Machine-learning estimates, not calculations

compound; theory; remark; ideal work of separation [J/m²]
Fm-3m KCl(100) on P42/mnm FeF2(101); ML-r²SCAN+rVV10; -; 0.53
cubic TiRu(100)/rhombohedral Ag3AsS3(11-20) junction; ML-r²SCAN+rVV10; this method failed a lab check: work of separation; 3.01
rhombohedral CaSnF6(01-12)/hexagonal MgMoN2(10-10) junction; ML-r²SCAN+rVV10; -; 1.4
orthorhombic ScGe(001)/trigonal Nd2O3(0001) junction; ML-r²SCAN+rVV10; this method failed a lab check: work of separation; 1.33
rhombohedral LiPb(10-11)/hexagonal CoSn(10-10) junction; ML-r²SCAN+rVV10; -; 1.7
TaN(10-10) [P-6m2]/rhombohedral LiCoO2(10-14) junction; ML-r²SCAN+rVV10; this method failed a lab check: work of separation; 2.62
cubic HoTe(100)/rhombohedral Bi3Se4(0001) junction; ML-r²SCAN+rVV10; -; 0.7
orthorhombic Ag3AsS4(010)/orthorhombic Ba2ZnAs2(110) junction; ML-r²SCAN+rVV10; -; 1.03
cubic SnTe(111)/cubic Cs2TeBr6(111) junction; ML-r²SCAN+rVV10; -; 0.22
cubic NdSe(100)/cubic PbSe(110) junction; ML-r²SCAN+rVV10; this method failed a lab check: work of separation; 0.95
tetragonal In(110)/cubic V3Sb(100) junction; ML-r²SCAN+rVV10; -; 2.6
cubic Na2O(110)/hexagonal SrAgP(10-10) junction; ML-r²SCAN+rVV10; -; 0.66
tetragonal Hf2Si(001)/trigonal Ag2F(10-10) junction; ML-r²SCAN+rVV10; -; 3.88
trigonal Hf2N2S(01-11)/TiO2(101) [P42/mnm] junction; ML-r²SCAN+rVV10; -; 1.67
cubic Au(110)/hexagonal Sc5Si3(10-10) junction; ML-r²SCAN+rVV10; -; 3.6
trigonal Ni2In3(0001)/orthorhombic Cu3Ge(100) junction; ML-r²SCAN+rVV10; -; 1.95
cubic Mo(111)/tetragonal CoGa3(111) junction; ML-r²SCAN+rVV10; -; 3.94
P63/mmc Cr2AlC(0001) on Pm-3m YPt3(100); ML-r²SCAN+rVV10; -; 5.37
cubic YZn(110)/monoclinic CoGe(001) junction; ML-r²SCAN+rVV10; -; 3.47
F-43m BP(111)B on P-3m1 CaMg2N2(0001); ML-r²SCAN+rVV10; -; 2.68
Fm-3m LaH2(111) on Pnma BaI2(001); ML-r²SCAN+rVV10; this method failed a lab check: work of separation; 0.53
cubic CrN(100)/cubic LiI(100) junction; ML-r²SCAN+rVV10; -; 0.42
I4/mmm Pt2Si(101) on Fm-3m Pb(111); ML-r²SCAN+rVV10; -; 1.92
cubic Mo3Si(110)/hexagonal LaZn5(0001) junction; ML-r²SCAN+rVV10; -; 3.66